Estimates for ideal, clean interfaces

| Crystal | Theory | Remark | Work of separation per unit area [J m-2] |
|---|---|---|---|
| Pm-3m TmAu(100) on I4/m Nb21S8(100) | ML-predicted r²SCAN+rVV10 | - | 2.9 |
| body-centered cubic Ta (110)/β-DyH2 (111) interface | ML-predicted r²SCAN+rVV10 | - | 2.5 |
| body-centered cubic Li (110)/hexagonal Sc5Ge3 (10-10) interface | ML-predicted r²SCAN+rVV10 | - | 1.7 |
| orthorhombic Pd3Te2 (010)/tetragonal Cu2ZnSnSe4 (100) interface | ML-predicted r²SCAN+rVV10 | this method failed a lab check: work of separation | 1 |
| tetragonal CuMnAs (001)/cubic LaRh2 (110) interface | ML-predicted r²SCAN+rVV10 | - | 3.2 |
| cubic SrF2 (110)/cubic BaO (100) interface | ML-predicted r²SCAN+rVV10 | - | 0.8 |
| trigonal Hf2N2S (01-11)/tetragonal BaMoO4 (101) interface | ML-predicted r²SCAN+rVV10 | - | 0.8 |
| cubic CoSi (100)/A15 Cr3Si (110) interface | ML-predicted r²SCAN+rVV10 | - | 4.7 |